Output of a DFT surrogate for materials that may not exist

compound; symmetry; method; interband ε2 (1 eV)
Fe6CoCu; R-3m, no. 166; ML-r2SCAN; 28.7
BaPd4Cu2; Cmmm; ML-r2SCAN; 26.2
ScCoGa5; P4/mmm, no. 123; ML-r2SCAN; 25.8
Sr3Al12Zn4Cu16Ni7; P3m1; ML-r2SCAN; 33.7
Ta2MoSe6; C2/m; ML-r²SCAN+rVV10; 8.0
ZrGa7Co6Se4; P-1, no. 2; ML-r2SCAN; 15.0
Al4In2Sn3Ir4Pt2; C2/m, no. 12; ML-r2SCAN; 30.0
PdCu2Zn4; I4/mmm, no. 139; ML-r2SCAN; 39.8